Properties predicted by machine learning for known or invented materials (not first-principles results)

crystalline TaZr on a hafnium oxide substrate by ML-DFT (r2SCAN) (remark: a learned potential made the glass; this method failed a lab check) -> effective work function 3.6 eV